ML estimates for real and hypothetical materials.

Task: estimate the ML-r²SCAN+rVV10 result for the (In_Te + Te_In) defect complex in InSc$_{4}$Te$_{7}$ (#122) (charge: 0).
Answer: energy cost of swapping two nearby atoms 2.31 eV

Q: What does ML-r²SCAN+rVV10 with HSE06 band edges give for a Nb$_{W}$ center in ordered W$_{0.875}$Mo$_{0.125}$Se$_{2}$ (#187) (remark: further charges may be stable)?
A: The acceptor ionization energy (0/-) is 0.10 eV.

Task: estimate the ML-DFT (r2SCAN) result for Sc3Cu2Ga4 (C2/m).
Answer: G 65 GPa

Q: What does ML-r²SCAN+rVV10 give for O$_{4}$SbW (#33)?
A: The predicted electronic band gap is 0.00 eV.

Task: estimate the ML-hybrid DFT (HSE06) result for CaCl$_{6}$PmRb (#163) (remark: 4f levels left out).
Answer: predicted electronic band gap 6.68 eV

Q: What does ML-DFT (LDA) give for Sr7Ca7FeSi14B3 (Pmc21)?
A: The predicted electronic band gap is 0.00 eV.

Q: What does ML-r²SCAN with HSE06 band edges give for an O$_{i}$ center in AlGd$_{3}$O$_{6}$ (#148) (growth conditions giving the lowest defect formation energy) (remark: further charges may be stable)?
A: The defect formation energy at mid-gap is 0.40 eV.

Q: What does ML-r²SCAN+rVV10 with HSE06 band edges give for Ru(10$\bar{1}$1)/monolayer Bi$_{2}$Se$_{3}$ (remark: this method failed a lab check)?
A: The Schottky barrier height for electrons is -0.52 eV.

Task: estimate the ML-DFT (r2SCAN) result for amorphous Zr65Ni35 (remark: a learned potential made the glass).
Answer: energy of formation ΔE$_{f}$ -0.20 eV/atom

Q: What does ML-r²SCAN+rVV10 give for RbPrSe$_{2}$(10$\bar{1}$4) with an Au(111) overlayer (remark: this method failed a lab check)?
A: The work of separation W$_{sep}$ is 0.87 J/m^2.

Task: estimate the ML-hybrid DFT (HSE06) result for O$_{8}$P$_{2}$SrZr(011) (#2) (from the bulk band edges).
Answer: ionization potential (IP) 9.04 eV

Q: What does ML-r²SCAN+U give for RhAlW2O8 (P-3m1)?
A: The electron effective mass m* is 5.7 m₀.

Task: estimate the ML-DFT (r2SCAN) result for monoclinic Ag2O10Sm2TeU(11-1) surface (Pm, monoclinic).
Answer: E$_{ads}$(H) from r2SCAN -1.26 eV

Q: What does ML-hybrid DFT (HSE06) give for AgIn$_{5}$Se$_{8}$ (#111)?
A: The predicted electronic band gap is 1.17 eV.

Task: estimate the ML-hybrid DFT (HSE06) result for a F$_{Se}$ center in Sb$_{2}$Se$_{2}$Te (#160) (remark: further charges may be stable).
Answer: transition level ε(+/0) measured from the VBM 0.67 eV

Q: What does ML-DFT (r2SCAN) give for amorphous Ge$_{35}$Te$_{25}$Se$_{40}$ (remark: a learned potential made the glass)?
A: The total dielectric constant (electronic + ionic) is 14.3.